intermetallic Pt2YMg2 (P-3m1, #164) by ML-r2SCAN+rVV10, from the Fermi surface => directionally averaged Drude plasma energy 5.1 eV
intermetallic TaCoIrY (Pmmm, #47) by ML-r2SCAN => bare plasma frequency ωpl 3.6 eV
nickel gallium germanide Ni4GaGe3 (P21/m, #11) by ML-r2SCAN => bare plasma frequency ωpl 4.9 eV
Zr3Zn4In3Ga2Ni (P-3m1, #164) by ML-r2SCAN => bare plasma frequency ωpl 3.7 eV
Ca3Zr6Bi2Ir3Pd18 (Amm2, #38) by ML-r2SCAN => bare plasma frequency ωpl 2.7 eV
tantalum manganese sulfide TaMnS3 (Pnma, #62) by ML-r2SCAN+rVV10 => bare plasma frequency ωpl 1.3 eV
intermetallic Sr6GaNiAg4 (I4mm, #107) by ML-r2SCAN => bare plasma frequency ωpl 3.5 eV
intermetallic MoCoNi2 (I-4m2, #119) by ML-r2SCAN => bare plasma frequency ωpl 4.1 eV
Nb3GeB (Cmcm) by ML-r2SCAN => bare plasma frequency ωpl 3.0 eV
lanthanum cerium samarium nitride LaCe2SmN4 (R-3m, #166) by ML-r2SCAN => bare plasma frequency ωpl 2.3 eV
MoFeP (P21/m) by ML-r2SCAN => bare plasma frequency ωpl 2.0 eV
TiVFe4 (F-43m) by ML-r2SCAN => bare plasma frequency ωpl 3.7 eV
Zr2Ru2Si2AsP (P4mm, #99) by ML-r2SCAN => bare plasma frequency ωpl 3.7 eV
intermetallic Ta3Nb3CrMo2 (F-43m, #216) by ML-r2SCAN => bare plasma frequency ωpl 5.5 eV
intermetallic Sr5Mg15In8 (Ibam, #72) by ML-r2SCAN => bare plasma frequency ωpl 2.8 eV
palladium telluride Pd3Te (Cmcm, #63) by ML-r2SCAN => bare plasma frequency ωpl 4.0 eV